Estimates, from a fitted model

Lab notebook, p. 12: MnZn2Au, ML-estimated mean atomic volume = 15.22 Å³
At room temperature, Rb0.1Na0.9MnFeF6 has an ML-estimated volume per atom V₀ of 13.77 Å³.